Compound	Method	Remark	W_sep (unrelaxed) [J/m^2]
film of BaOs on amorphous SiO₂	ML-r²SCAN	a learned potential made the glass	2.08
film of La₃Au on amorphous ZrO₂	ML-r²SCAN	a learned potential made the glass	3.77
film of Mo₃Tl on amorphous SiO₂	ML-r²SCAN	a learned potential made the glass	0.32
film of crystalline ScTa on amorphous Al₂O₃	ML-r²SCAN	a learned potential made the glass	4.31